# Values estimated by a neural network for possibly hypothetical materials

Sc7TaGaN6 (P4/mmm) / ML-r2SCAN / compression modulus: 184 GPa
Au, Sb as a dilute alloying solute / ML-r2SCAN / heat of solution with respect to the pure elemental solute: 0.60 eV
Ca2V2O7 (C2/m), 300 K / ML-r2SCAN / κ_lat without phonon-isotope scattering: 3.7 W/mK
a-B0.59Al0.41O1.11N0.26 / ML-r²SCAN+rVV10 (remark: a learned potential made the glass) / Young's modulus: 95 GPa